Q: What does ML-DFT (r2SCAN) give for NiPt4Ag5 in P4/mmm?
A: The B0 is 168 GPa.

Q: What does ML-DFT (r2SCAN) give for trigonal Ni4Al3Si in P-3m1?
A: The ħω_p is 5.71 eV.

Q: What does ML-r²SCAN with hybrid band edges give for amorphous In0.6La0.4O1.5 on 4H-SiC (remark: a learned potential made the glass; this method failed a lab check)?
A: The CBO (In0.6La0.4O1.5 − 4H-SiC) is -1.54 eV.

Q: What does ML-DFT (r2SCAN) give for non-crystalline Li0.67La0.14Al0.11Ba0.08O0.79 (remark: a learned potential made the glass)?
A: The static dielectric constant is 12.9.

Task: estimate the ML-r²SCAN+rVV10 result for ThSe (100) deposited on Ir (100) (remark: this method failed a lab check).
Answer: work of separation per unit area 3.94 J m⁻²

Q: What does ML-HSE06+SOC give for InAs0.4375P0.5625/In0.1875Al0.8125As0.75Sb0.25 on InP(110) (remark: this method failed a lab check)?
A: The VBO (InAs0.4375P0.5625 − In0.1875Al0.8125As0.75Sb0.25) is -0.04 eV.

Q: What does ML-DFT (r2SCAN) give for In and Be on each other's sites in BeInSiP3 in Cc (charge: 0)?
A: The antisite pair formation energy (nearby sites) is 0.32 eV.

Task: estimate the ML-r²SCAN+rVV10 result for neutral V(Hf) in trigonal hafnium(IV) telluride in P-3m1 (under hafnium-rich conditions).
Answer: E_form 4.70 eV

Q: What does ML-r²SCAN and r²SCAN+rVV10 give for NaLaSe2 in R-3m?
A: The ε∞ is 5.38.

Q: What does ML-r²SCAN+rVV10 give for non-crystalline Ta0.59Ti0.23Hf0.18O2.29 (remark: a learned potential made the glass)?
A: The Young's modulus (Y) is 104 GPa.

Task: estimate the ML-DFT (r2SCAN) result for neutral V(N) in trigonal Ti2Cd4N in P-3m1 (under nitrogen-rich conditions).
Answer: E_form 4.14 eV

Q: What does ML-DFT (r2SCAN) give for a (01-11)-oriented trigonal Pt2Si2Mg surface in P-3m1?
A: The work function is 4.30 eV.

Q: What does ML-DFT (r2SCAN) give for trigonal Ca2AgRu in P-31m?
A: The intrinsic resistivity at 300 K is 24.2 μΩ-cm.

Q: What does ML-DFT (r2SCAN) give for the interchange of one Au atom and one Pt atom in tetragonal RhPt2Au2 in I4/mmm (charge: 0)?
A: The antisite pair formation energy (nearby sites) is 0.17 eV.

Q: What does ML-r²SCAN+rVV10 give for TiSi (001) deposited on TbMg (110) (remark: this method failed a lab check)?
A: The work of separation per unit area is 2.52 J m⁻².

Task: estimate the ML-RPBE result for a (1 1 -2)-oriented monoclinic CuCoAu4 surface in C2/m.
Answer: N adsorption energy (RPBE) 1.27 eV